Surrogate-model predictions

o-HfO2 (Pca2_1, #29), interstitial N atom next to Al on the Hf site | ML-DFT-HSE06 | binding energy (positive if they attract) (Fermi level at the conduction band's bottom): 0.13 eV
m-ZrO2, Sc on the Zr site next to Ag on the Zr site | estimated DFT-HSE06 | binding energy (positive if they attract) (Fermi level at the host's own trapped hole's level): 0.3 eV
monoclinic ordered Hf0.5Zr0.5O2 (Pc, #7), Y on the Hf site next to Ag on the Zr site, ordered alloy | ML-predicted DFT-HSE06 | binding energy (positive if they attract) (Ag_Zr(-1) + Y_Hf(-1) → Ag_Zr–Y_Hf(-2)): 0.17 eV
β-Ga2O3, interstitial C atom next to Y on the Ga site | ML-estimated DFT-HSE06 | binding energy (positive if they attract) (between neutral defects): 0.29 eV
4H-SiC, interstitial Cr atom next to S on the Si site | ML-predicted DFT-HSE06 | binding energy (positive if they attract) (S_Si(0) + Cr_i(-1) → S_Si–Cr_i(-1)): 1.55 eV
alpha-quartz SiO2 (P3_221, #154), interstitial Li atom next to K on the Si site | ML-DFT-HSE06 | binding energy (positive if they attract) (between neutral defects): 7.85 eV
alpha-GaN, Nb on the Ga site next to C on the N site | ML-predicted DFT-HSE06 | binding energy (positive if they attract) (between neutral defects): 2.71 eV
zinc-blende GaAs (F-43m, #216), interstitial Fe atom next to an interstitial Cu atom | ML-predicted DFT-HSE06 | binding energy (positive if they attract) (Cu_i(+1) + Fe_i(0) → Cu_i–Fe_i(+1)): 0.29 eV
sapphire (Al2O3), interstitial F atom next to Ca on the Al site | ML-DFT-HSE06 | binding energy (positive if they attract) (Fermi level at mid-gap): 0.23 eV